Estimated by a model fitted to DFT

Formula; Symmetry; Case; Method; Remark; E(-1/-2) − E_VBM [eV]
wurtzite GaN; -; 1NN complex of substitutional Na on the Ga site with substitutional Ca on the Ga site; ML-predicted HSE06; shallow levels aren't counted; 1.15
o-HfO2; Pca21; nearest-neighbor pair of Na at a Hf site and Na in place of one Hf atom; ML-HSE06; shallow levels aren't counted; 1.15